Estimated by a model fitted to DFT

| crystal | case | functional | result |
|---|---|---|---|
| baddeleyite-type HfO$_{2}$ | tin-boron pair (Sn$_{\mathrm{Hf}}$–B$_{\mathrm{Hf}}$) | ML-estimated hybrid DFT (HSE06) | binding energy (positive if they attract) (between neutral defects) 0.25 eV |
| GaN | gallium-fluorine pair (Ga$_{\mathrm{i}}$–F$_{\mathrm{N}}$) | ML-estimated hybrid DFT (HSE06) | binding energy (positive if they attract) (between neutral defects) 1.93 eV |
| 4H-SiC | iron-boron pair (Fe$_{\mathrm{i}}$–B$_{\mathrm{C}}$) | ML-predicted hybrid DFT (HSE06) | binding energy (positive if they attract) (between neutral defects) 2.6 eV |
| AlN | nitrogen-chlorine pair (N$_{\mathrm{i}}$–Cl$_{\mathrm{N}}$) | estimated hybrid DFT (HSE06) | binding energy (positive if they attract) (Cl_N(+2) + N_i(0) → Cl_N–N_i(+2)) -0.42 eV |